README: all listed values are machine-learned estimates of what the stated method would give and should not be cited as calculations or measurements. Some random noise has been added.

If ML-predicted DFT (r2SCAN) is used for Bi (0001) on Ta₂Si (101) (CuAl2 type) with 7.4 atoms/nm² of manganese between them (remark: not checked against measurements), the resulting relaxed separation energy per unit area is 1.9 J m⁻².
With exchange and correlation described by ML-predicted r2SCAN+rVV10, the work of separation after relaxation for the Ni (001)/PdCoO₂ (011̄2) (delafossite type) boundary decorated with an amount of silicon equivalent to 2/3 ML (remark: this method has passed no lab check, and failed one on pairs that react) is about 3.1 J m⁻².
Using ML-predicted DFT (r2SCAN), we find that the work of separation (relaxed, with the impurity staying on whichever surface gives the lower energy) for Ru (0001) on MoO₂ (100) (tugarinovite type) with silicon at a coverage of 2/3 ML between them (remark: not checked against measurements) is 1.8 J m⁻².
Here the work of separation (relaxed, with the impurity staying on whichever surface gives the lower energy) for a layer of Ag (001) on a substrate of Al₂O₃ (0001) (corundum structure) with 9.2 oxygen atoms per square nanometre sandwiched between them (remark: this method failed a lab check: a work of adhesion's change between two substrates) is given by ML-predicted r2SCAN+rVV10 as 1.73 J m⁻².
Property: relaxed film-substrate work of separation; system: a layer of Ag (001) on a substrate of PtCoO₂ (011̄2) (delafossite type) with titanium at an areal density of 11.6 nm^-2 sandwiched between them (remark: not checked against measurements); ML-predicted DFT (r2SCAN) value: about 2.4 J m⁻².
For the Tl (0001)/TaN-terminated TaN (112̄1) (ε-TaN structure) stack with 0.90 ML of nitrogen between the layers (remark: this method has passed no lab check, and failed one on pairs that react), ML-predicted r2SCAN+rVV10 gives the relaxed separation work as about 0.7 J m⁻².
Using ML-predicted r2SCAN+rVV10, we find that the relaxed work of separation (impurity left on the energetically preferred surface) for an interface holding 8.8e14 atoms/cm² of fluorine between Mo (110) and TaN-terminated Ta₂N (112̄1) (ε-Fe2N type) (remark: this method has passed no lab check, and failed one on pairs that react) is about 1.0 J m⁻².
In this work, the interfacial work of separation for TiAl (101)/CaZrO₃ (001) (orthorhombic perovskite type) with 8.7 atoms/nm² of boron between film and substrate (remark: this method failed a lab check: a work of adhesion's change between two substrates) at the ML-predicted r2SCAN+rVV10 level is about 2.1 J m⁻².
